Learned estimates of DFT results for materials that may not exist (not first-principles results):

compound; method; predicted band gap of the first layer [eV]
junction between Mg0.125Cd0.0625Zn0.8125O and InxAl1−xN (x = 0.25), coherently strained to (0001)-oriented Al0.625Ga0.375N; ML-HSE06+SOC; 2.47